Approximate values from a learned model for real and hypothetical materials (not calculations):

crystal	space group	case	functional	remark	result
MgV₂Fe₄O₁₂ (101) surface	#18	-	ML-r2SCAN+U	-	IP 6.77 eV
Cd(0001)–K-terminated KMgF₃(001) interface	-	-	ML-r2SCAN+rVV10	this method failed a lab check	reversible work per unit area to separate the interface into two free surfaces 0.27 J/m²
Bi₄O₅Br₂	#4	-	ML-r2SCAN	-	me* 0.72 m_0
Sc3Ta12C10N5	R-3m	-	ML-r2SCAN	-	plasma frequency 4.56 eV
SrCaS₂	#141	H in an interstitial position	ML-r2SCAN	further charges may be stable	charge-state transition level (+/0) referenced to the VBM 2.12 eV
TiAg2SnPd2Rh2	R-3m	-	ML-r2SCAN	-	G 41.8 GPa
Li₂SrMgGa₂N₄	#4	-	ML-HSE06	-	predicted band gap Eg 3.48 eV
BeMnO₃	#167	-	ML-DD-RSH-CAM with spin-orbit coupling	-	predicted band gap Eg 3.13 eV
CuAs3	I-42d	-	ML-r2SCAN+rVV10	-	predicted band gap Eg 0.00 eV
bilayer MnSbSe₂F	-	-	ML-r2SCAN+rVV10	this method failed a lab check	energy per unit area required to separate the layers 0.351 J/m²
Ac₄Te₃SeBr₄	#164	-	ML-r2SCAN+rVV10	-	bulk modulus K 31.4 GPa
Tc5As4	I4/m	-	ML-r2SCAN	-	ρ(300 K) 79 μΩ-cm
Sc2CrCoGe6	Cmmm	-	ML-r2SCAN	-	G 63 GPa
Si₁₈Sr₁₆.₇Al₉.₂O₃₅.₄N₂₀.₈ glass	-	-	ML-r2SCAN	a learned potential made the glass	ΔE_form -2.41 eV atom⁻¹
HfNi (023) surface	#63	-	ML-r2SCAN+rVV10	-	E_surf 2.34 J/m²
AlSb/In0.125Al0.75Ga0.125As0.0625P0.0625Sb0.875 on ZnTe(110)	-	-	ML-HSE06 + SOC	this method failed a lab check	valence band offset ΔEv (positive if lower in In₀.₁₂₅Al₀.₇₅Ga₀.₁₂₅As₀.₀₆₂₅P₀.₀₆₂₅Sb₀.₈₇₅) -0.04 eV